Compound & Space group & Case & Theory & Remark & Result \\
\hline
Pmmn CuTe(001) on Fd-3m Si(110) & - & - & ML-r2SCAN+rVV10 & - & shortest distance across 2.69 Å \\
Nb$_2$Ag$_9$Au & P4/mmm & - & ML-r2SCAN & - & wavelength (dip in reflectance) 456 nm \\
ThZr$_2$Zn$_6$NiPd$_2$ & P$\bar{6}$m2 & - & ML-r2SCAN & - & reflectance (550 nm) 57.4 % \\
YV5ReB6Te4 & P3m1 & - & ML-r2SCAN & - & net moment 0.001 μB/atom \\
ZrMoZn11 & C2/m & - & ML-r2SCAN & - & largest spin moment within a sphere 0.93 μB \\
Al4Sb3Li & P-43m & - & ML-r2SCAN+rVV10 & - & formation energy with spin-orbit coupling -0.14 eV/atom \\
C7H7CaNO6 & C2/c & - & ML-HSE06 & - & estimated band gap with spin-orbit coupling 4.96 eV \\
RhPtMg$_6$ & P4/mmm & - & ML-r2SCAN & - & elastic constant (C11) 106 GPa \\
Ga4GeO8 & C2/m & Cl on O's site & ML-HSE06 & further charges may be stable & transition level below conduction band (+1/0) 0.25 eV \\
YNi4Cu & F-43m & - & ML-r2SCAN & - & mean sound speed 3.19 km/s \\
Hf2ScIn8Pd13 & P-1 & - & ML-r2SCAN & - & interband ε2 (1 eV) 37.9 \\
SrSi7P10 & P1 & Y on Sr's site, in the growth that favours it most & ML-r2SCAN with HSE06 band edges & further charges may be stable & formation energy with Fermi level at valence band top (charge 0) 1.40 eV \\